Cs2Al2Sc2O7 (cesium aluminum scandium oxide) [P-3m1, No. 164]
functional: ML-r2SCAN
max. phonon frequency: 903 cm⁻¹

Ge2CO6 [C2/c]
functional: ML-r2SCAN
max. phonon frequency: 1488 cm⁻¹